HfZr on a HfSiO<sub>4</sub> substrate | ML-r2SCAN (remark: a learned potential made the glass) | ideal work of separation with unrelaxed surfaces 2.95 J/m^2
largely disordered Sc3Ni on amorphous ZrO2 | ML-r2SCAN (remark: a learned potential made the glass) | ideal work of separation with unrelaxed surfaces 4.98 J/m^2
Sc<sub>3</sub>Bi on a ZrO<sub>2</sub> substrate | ML-r2SCAN (remark: a learned potential made the glass) | ideal work of separation with unrelaxed surfaces 3.63 J/m^2
Zr<sub>3</sub>Mg on an Al<sub>2</sub>O<sub>3</sub> substrate | ML-r2SCAN (remark: a learned potential made the glass) | ideal work of separation with unrelaxed surfaces 2.35 J/m^2
largely disordered TaY on a ZrO<sub>2</sub> substrate | ML-r2SCAN (remark: a learned potential made the glass) | ideal work of separation with unrelaxed surfaces 4.81 J/m^2
CrHf on a ZrO<sub>2</sub> substrate | ML-r2SCAN (remark: a learned potential made the glass) | ideal work of separation with unrelaxed surfaces 4.09 J/m^2
crystalline Lu on a HfSiO<sub>4</sub> substrate, with 4.5 O/nm² at the interface | ML-r2SCAN (remark: a learned potential made the glass) | ideal work of separation with unrelaxed surfaces 3.60 J/m^2
Ru<sub>3</sub>Mo on an Al<sub>2</sub>O<sub>3</sub> substrate, with 4.5 O/nm² at the interface | ML-r2SCAN (remark: a learned potential made the glass) | ideal work of separation with unrelaxed surfaces 1.90 J/m^2
Mg on amorphous Al2O3 with 7 O/nm² between them | ML-r2SCAN (remark: a learned potential made the glass) | ideal work of separation with unrelaxed surfaces 2.92 J/m^2
crystalline HfN on a HfO<sub>2</sub> substrate | ML-r2SCAN (remark: a learned potential made the glass) | ideal work of separation with unrelaxed surfaces 2.78 J/m^2
Au<sub>3</sub>Ag on a HfO<sub>2</sub> substrate, with 2 O/nm² at the interface | ML-r2SCAN (remark: a learned potential made the glass) | ideal work of separation with unrelaxed surfaces 1.95 J/m^2
AlSi3 on amorphous ZrO2 | ML-r2SCAN (remark: a learned potential made the glass) | ideal work of separation with unrelaxed surfaces 2.39 J/m^2